Zr2MnIr5Pd15 [C2/m]
functional: ML-r²SCAN
smallest intraband plasma frequency: 2.39 eV